CsAgThF6 (space group P-3) was studied in ML-r2SCAN, where its mh* equals 28 m0.

Ba3Mg4Pd4 intermetallic (space group Immm) was studied in ML-r2SCAN, where its modulus of rigidity equals 18 GPa.

Within ML-r2SCAN+rVV10, a pair of Se_Np and Np_Se antisite defects in PuNpSe6 (plutonium neptunium selenide) (space group P2_1/m) (charge: 0) is found to have an energy cost of swapping two nearby atoms of 2.7 eV.

In3RbK2Cs6Sb6 (space group P-1) was studied in ML-r2SCAN+rVV10, where its me* equals 0.4 m0.

the (110) Be2K2Si6O15 surface (space group Cmc2_1) was studied in ML-r2SCAN, where its γ_surf equals 1.2 J/m².

Within ML-r2SCAN, Zn2Fe8Ni5Rh5 (space group I-43m) is found to have a predicted VBM–CBM gap of 0.0 eV.

Ca4Pd2PtAg intermetallic (space group I-42m) was studied in ML-r2SCAN, where its bulk elastic modulus equals 57 GPa.

amorphous Co59P32Ta9 was studied in ML-r2SCAN (remark: a learned potential made the glass; the modulus is about 15% above a fully relaxed glass's), where its Young's modulus of elasticity equals 182 GPa.

Within ML-r2SCAN, the (101) facet of LaIr2Al2 intermetallic (space group P4/nmm) is found to have a meta-GGA (r2SCAN) adsorption energy for *H of -0.8 eV.

Within ML-HSE06, AgZnCaBO4 (space group P-1) is found to have a high-frequency relative permittivity of 3.5.

β-Al0.25In0.25Ga1.5O3/β-Al1.25Ga0.75O3 on β-Al0.75Ga1.25O3(001) was studied in an ML model of a dielectric-dependent hybrid + spin-orbit coupling (remark: this method failed a lab check), where its Ec(β-Al1.25Ga0.75O3) - Ec(β-Al0.25In0.25Ga1.5O3) equals 1.2 eV.

Within ML-HSE06, As replacing Se in Ta2Pt3Se8 (tantalum platinum selenide) (space group Pbam) (remark: further charges may be stable) is found to have an ε(+/0) − Ev of 0.1 eV.

Within ML-r2SCAN with HSE06 band edges, a TiAl2/ZnO (10-10) Schottky contact (remark: this method failed a lab check) is found to have an n-type SBH of -0.3 eV.

Within ML-r2SCAN, a La4Rh3/Si (001) Schottky contact, with W segregation is found to have an energy per unit interface area of 0.1 J/m².

Na3KSn2O6 (sodium potassium tin oxide) (space group Imm2) was studied in ML-r2SCAN, where its mh* equals 5 m0.

Within an ML model of a dielectric-dependent hybrid + spin-orbit coupling, the interface of Ca0.5Pb0.5Zr0.25Ti0.75O3 with SrHfO3, (001) orientation, at the in-plane lattice constant of Ba0.5Pb0.5ZrO3 (remark: this method failed a lab check) is found to have an Ev(Ca0.5Pb0.5Zr0.25Ti0.75O3) - Ev(SrHfO3) of 1.5 eV.